Formula; Method; Remark; Electron barrier [eV]
monolayer GaSe on VTe2; ML-r²SCAN+rVV10 with HSE06 band edges; this method failed a lab check; 1.42
1L-PdSe2/Nb (110); ML-r²SCAN+rVV10 with HSE06 band edges; this method failed a lab check; 1.10
1L-GeS/PtTe; ML-r²SCAN+rVV10 with HSE06 band edges; this method failed a lab check; 1.56
1L-GaTe/Nb (110); ML-r²SCAN+rVV10 with HSE06 band edges; this method failed a lab check; 0.62
1L-BiOBr/Ti (10-11); ML-r²SCAN+rVV10 with HSE06 band edges; this method failed a lab check; -0.46
1L-phosphorene/Nb2CS2; ML-r²SCAN+rVV10 with HSE06 band edges; this method failed a lab check; 1.31
monolayer MoSe2 on Zn(0001); ML-r²SCAN+rVV10 with HSE06 band edges; this method failed a lab check; 0.57
1L-SnSe/Cd (10-10); ML-r²SCAN+rVV10 with HSE06 band edges; this method failed a lab check; 0.65